Estimates, from a fitted model

For each compound: ML-estimated energy gap [electron-volts]; ML-estimated electronic dielectric constant
Cu₂ZnSn₀.₃₅Ge₀.₆₅S₄: 1.9 7.0
Sb₂Se₁.₉₅S₁.₀₅: 1.3 15.1
NaCeO3: 3.2 4.14
K₃Hf₂P₅S₁₈: 2.8 4.57
H1.92B0.08: 12.0 1.86
Ba2Ca2B3.4Ga0.6O10: 5.3 2.96
BiPt₂I₁₁: 1.1 8.2
Cd₂GaNa₀.₀₂Ag₀.₉₈S₄: 2.3 5.3
Cd₀.₀₃Ga₀.₉₁Te₀.₀₉Sb₀.₉₇: 0.73 14.5
AuAs₃N₃Br₃Cl₆: 2.2 4.31
BaY2Se3.92S0.08: 2.2 6.1
La₀.₈Y₀.₂H₃: 2.1 8.1
Li₂ZnP₄O₁₂: 7.4 2.55
CsK₃LaIn₃Te₈: 1.7 5.9
Tl₂Sn(PS₃)₂: 2.3 6.7
Cs₂Re₃S₆: 0.77 6.9